Ga2O2(SeO3) (space group P1, triclinic), (100)-oriented surface, from the bulk band edges; ML-HSE06; E_vac − E_VBM: 8.34 eV
Bi2SnO5(001) (space group Cmcm, orthorhombic), from the bulk band edges; ML-HSE06; E_vac − E_VBM: 5.64 eV